According to ML-r2SCAN, BaMg3In (space group P21/m, #11) has an energy of cohesion of 2.12 eV/atom.